Machine-learning estimates, not calculations

ML-predicted HSE06 run on monoclinic HfO2, complex of interstitial F and an extra, interstitial N atom (remark: shallow levels aren't counted) finished: energy of the +2/+1 transition above the valence band top = 1.44 eV
estimated HSE06 run on monoclinic ZrO2 (P21/c), tungsten in place of one zirconium atom beside a potassium atom occupying a zirconium site (remark: shallow levels aren't counted) finished: location of ε(-1/-2) above the valence band edge = 3.65 eV
ML-estimated HSE06 run on α-Al2O3, Se-on-O substitution paired with an extra O atom between lattice sites at nearest-neighbour distance finished: energy gain upon Se_O(+3) + O_i(+1) → Se_O–O_i(+4) = 0.88 eV
estimated HSE06 run on 4H-SiC, interstitial Fe next to interstitial O finished: binding energy of the -1 complex = 1.72 eV
ML-estimated HSE06 run on α-quartz SiO2, interstitial N beside a S atom occupying an O site finished: pair binding energy (S_O(0) + N_i(0) → S_O–N_i(0)) = 0.66 eV